Approximate values from a learned model for real and hypothetical materials (not first-principles results):

* C13H17NO in P21: ML-r2SCAN+rVV10 valence-band hole effective mass 10 m0
* monoclinic Al7CoGd4O18 in P2: ML-r2SCAN+U valence-band hole effective mass 9 m0
* tetragonal W4TbNa5O16 in I41/a: ML-DFT (r2SCAN) valence-band hole effective mass 13 m0
* monoclinic AsTe2 in P21: ML-r2SCAN+rVV10 valence-band hole effective mass 0.5 m0
* C12H8N2O4S2 in C2/c: ML-r2SCAN+rVV10 valence-band hole effective mass 5 m0
* AgZnCr2O8 in C2/m: ML-DFT (r2SCAN) valence-band hole effective mass 4 m0
* NaSn2(AsO4)3 in R-3c: ML-DFT (r2SCAN) valence-band hole effective mass 3.0 m0
* tetragonal RuK2Cl6 in I4/mmm: ML-r2SCAN+rVV10 valence-band hole effective mass 4 m0
* rhombohedral K8H3Br4Cl in R-3m: ML-r2SCAN+rVV10 valence-band hole effective mass 17 m0
* tetragonal Li2KAsO4 in I-42m: ML-DFT (r2SCAN) valence-band hole effective mass 4 m0
* monoclinic Sr2N2Po in C2/c: ML-r2SCAN+rVV10 valence-band hole effective mass 1.7 m0
* orthorhombic LiZnFe2P3O12 in P212121: ML-r2SCAN+U valence-band hole effective mass 10 m0
* tetragonal CeSrP2S8 in P42/mbc: ML-r2SCAN+rVV10 valence-band hole effective mass 2.7 m0
* orthorhombic InLa3Te6 in Cmc21: ML-r2SCAN+rVV10 valence-band hole effective mass 0.7 m0
* KNi(SeO4)2 in P-1: ML-r2SCAN+U valence-band hole effective mass 5 m0
* orthorhombic Mg7Sr6F26 in Immm: ML-DFT (r2SCAN) valence-band hole effective mass 15 m0
* rhombohedral YAuBr2 in R3m: ML-r2SCAN+rVV10 valence-band hole effective mass 1.1 m0
* trigonal Ag2SrBaP2 in P-3m1: ML-DFT (r2SCAN) valence-band hole effective mass 0.19 m0
* monoclinic OsWMg2O6 in Cm: ML-DFT (r2SCAN) valence-band hole effective mass 2.9 m0
* trigonal WZrCaO6 in P-31c: ML-DFT (r2SCAN) valence-band hole effective mass 4 m0
* MgTiF6 in R-3: ML-DFT (r2SCAN) valence-band hole effective mass 9 m0
* monoclinic NaK3Rb2Br6 in C2/m: ML-r2SCAN+rVV10 valence-band hole effective mass 4 m0
* tetragonal AgNa2AsS4 in I-4: ML-r2SCAN+rVV10 valence-band hole effective mass 1.4 m0
* BeSiP2 in I-42d: ML-HSE06 with spin-orbit coupling where it matters, averaged at 300 K average hole effective mass (HSE06) 0.5 m0
* Tl2GeO3 in Cmc21: ML-r2SCAN+rVV10 valence-band hole effective mass 1.3 m0
* monoclinic Pb2NbSr3O9 in Pm: ML-r2SCAN+U valence-band hole effective mass 0.9 m0
* orthorhombic BeCe2RaS5 in Cmmm: ML-DFT (r2SCAN) valence-band hole effective mass 29 m0
* triclinic Cu2CoFeF11 in P-1: ML-r2SCAN+U valence-band hole effective mass 4 m0
* Mg12SbTe10I in P-42m: ML-r2SCAN+rVV10 valence-band hole effective mass 1.2 m0
* trigonal Ti2ZrBa3O9 in P-3m1: ML-r2SCAN+U valence-band hole effective mass 2.2 m0
* trigonal Ga4CaBaS8 in P312: ML-DFT (r2SCAN) valence-band hole effective mass 1.8 m0
* Sr2LaAgF8 in I4/mmm: ML-DFT (r2SCAN) valence-band hole effective mass 15 m0